Approximate values: calculated results with some random noise added.

The approximate r²SCAN number for the E_mig for 3D diffusion of interstitial Mn diffusion in Si (q = +1, unpaired electrons: 4) is about 0.84 eV.
System: Cu as an interstitial at the interface of Si0.75Ge0.25 on Si(110) (1.19×10¹⁴ per cm²) (remark: the alloy is an ordered stand-in); functional: approximate r²SCAN; E(impurity in Si0.75Ge0.25) − E(impurity in Si): about 0.19 eV.
Entry for substitutional S on the As or P site at the In0.5Ga0.5P/GaAs(001) heterointerface (1.56×10¹⁴ cm⁻²): approximate r²SCAN energy relative to the main interface site (As site, third atomic layer of GaAs) = 0.2 eV.
For the VBO (PdS2 relative to WSeS) for a vertical WSeS/PdS2 heterostructure of monolayers (remark: this method failed a lab check: barrier for holes), the approximate r2SCAN+rVV10 with HSE06 band edges value is -0.7 eV.
For monolayer WS2 on Os(10-10), the unrelaxed work of separation W_sep at the approximate r2SCAN+rVV10 level of theory is about 1.9 J/m2.
This section concerns the (v_Ga + In_Ga) complex in AsGa (remark: In_Ga–v_Ga can rearrange into a lower defect), whose (0/1-) CTL above the VBM in approximate HSE06 is 0.57 eV.
The table lists the approximate r²SCAN binding energy of the complex (isolated defects minus complex) for (F_O-Si_Hf)[1-] formed from F_O[1+] + Si_Hf[2-] for the (Si_Hf + F_O) complex in polar orthorhombic HfO2 (#29) as 0.94 eV.
Evaluating the three-dimensional diffusion barrier (upper limit) for W migration by the interstitial mechanism in ZrO2 (P21/c, monoclinic, charge +2) with approximate r²SCAN gives 3.02 eV.
Here the interfacial segregation energy relative to bulk Si0.25Ge0.75 for C in place of Ge or Si at the interface of Ge on Si0.25Ge0.75(001) (1.59×10¹⁴ per cm²) (remark: the alloy is an ordered stand-in) is given by approximate HSE06 as -0.07 eV.
In approximate r²SCAN, the unrelaxed work of separation associated with crystalline HfMoN2 on amorphous Al2O3 with 4.5 O/nm² between them (remark: a learned potential made the glass) is 4.04 J/m2.
Our approximate HSE06 estimate of the E_mig for 3D diffusion for interstitial vanadium diffusion in zinc-blende SZn (q = +2, unpaired electrons: 3) (remark: By the program's test, r2SCAN's top is a crossing of two electronic states, and not a smooth saddle) is about 1.18 eV.
For a system consisting of the In0.5Ga0.5As/InP(001) heterojunction with an interfacial H interstitial (1.43×10¹⁴ cm⁻²), the approximate HSE06 interfacial segregation energy relative to bulk In0.5Ga0.5As is 0.02 eV.
